Approximate values from a learned model

compound & space group & system & method & remark & result \\
\hline
IrSb/a-ZrO2, with 7 interfacial O atoms per nm² & - & - & ML-r2SCAN & a learned potential made the glass; this method failed a lab check & effective work function 5.30 eV \\
rhombohedral calcium cyanamide (11-20)/MAX-phase V2GaC(0001) interface, fit 2 & - & - & ML-r2SCAN+rVV10 & this method failed a lab check & separation work 1.84 J/m^2 \\
cesium rhenium selenide (Cs2Re3Se6) & C2/c & - & ML-HSE06 & - & predicted VBM–CBM gap 1.91 eV \\
Ni-Ga compound Ni6Ga & R-3m & (11-20) surface & ML-r2SCAN & - & workfunction 4.68 eV \\
Th-Au-Lu compound ThAuLu & F-43m & - & ML-r2SCAN & - & formation enthalpy -0.49 eV atom⁻¹ \\
chromium tantalum niobium oxide (Cr16Ta15NbO88) & R3m & - & ML-HSE06 & - & predicted VBM–CBM gap 3.16 eV \\
TaAsNCl7 & P2_1/c & paired Cl-on-N and N-on-Cl antisites, charge: 0 & ML-r2SCAN+rVV10 & - & defect formation energy E_form of a closely spaced antisite pair 2.97 eV \\
Li-Rh-Zn compound LiRh2Zn3 & Cmmm & - & ML-r2SCAN & - & plasma frequency 5.07 eV \\
Dy-Rh-Cu compound Dy2RhCu & Fm-3m & - & ML-r2SCAN & - & resistivity ρ at 300 K 15.0 μΩ-cm \\
K4GaPPdAu & P4mm & - & ML-r2SCAN+rVV10 & - & incompressibility 18.3 GPa \\
MgRu2Ir3 & P4/mmm & (001) surface & ML-r2SCAN & - & surface energy σ 1.91 J/m^2 \\
Ta-Pt compound TaPt3 & I4/mmm & (112) surface & ML-r2SCAN & - & workfunction 5.14 eV \\
calcium zirconium oxide (Ca2Zr3O8) & R-3m & - & ML-DD-r2SCANH with spin-orbit coupling & - & predicted VBM–CBM gap 6.52 eV \\
Na5WSbSe2S6 & Pm & - & ML-DD-r2SCANH with spin-orbit coupling & - & predicted VBM–CBM gap 3.14 eV \\
zinc gallium oxide (ZnGa2O4) & R-3 & point defect v_Zn[0], Zn-rich growth conditions & ML-r2SCAN & - & energy of formation 7.31 eV \\
LuCu6In4GaO12 & P-31m & - & ML-r2SCAN & - & formation enthalpy -1.56 eV atom⁻¹ \\